Estimated by a model fitted to DFT

With ML-predicted r2SCAN+rVV10, we obtain for barium oxide (100) deposited on praseodymium oxytelluride (101) a work of separation of 0.9 J m-2. With ML-predicted r2SCAN+rVV10, we obtain for thulium (10-10) deposited on lanthanum copper oxysulfide (001) (remark: this method failed a lab check: work of separation) a work of separation of 3.02 J m-2. Calculations on P42/nmc ZrO2(101) on Fm-3m Ar(100) with ML-predicted r2SCAN+rVV10 yield a work of separation of 0.17 J m-2. Calculations on Ta(110) on TaSi2(11−21) (C40 structure) with ML-predicted r2SCAN+rVV10 (remark: this method has passed no lab check, and failed one on pairs that react) yield a work of separation of 4.47 J m-2. Calculations on Ta5B6 (010) deposited on ErMg (110) with ML-predicted r2SCAN+rVV10 yield a work of separation of 3.72 J m-2. With ML-predicted r2SCAN+rVV10, we obtain for gallium (100) deposited on V2GaC (0001) a work of separation of 3.81 J m-2. Calculations on I4/mcm Zr2Ni(110) on R-3m PtTe(0001) with ML-predicted r2SCAN+rVV10 yield a work of separation of 2.4 J m-2. With ML-predicted r2SCAN+rVV10, we obtain for P4/mmm TiAl(101) on Pm-3m SmRh(110) a work of separation of 3.04 J m-2. With ML-predicted r2SCAN+rVV10, we obtain for LaRh2 (100) deposited on gallium arsenide (100) (remark: this method failed a lab check: work of separation) a work of separation of 3.44 J m-2. With ML-predicted r2SCAN+rVV10, we obtain for NdHg (100) deposited on LaRu2 (100) a work of separation of 3.51 J m-2. Calculations on vanadium phosphide (10-10) deposited on AlGaN2 (010) [wurtzite (10-10)] with ML-predicted r2SCAN+rVV10 (remark: this method failed a lab check: work of separation) yield a work of separation of 1.34 J m-2. Calculations on R-3m LiPb(11-20) on C2/m TaSb2(20-1) with ML-predicted r2SCAN+rVV10 yield a work of separation of 0.94 J m-2.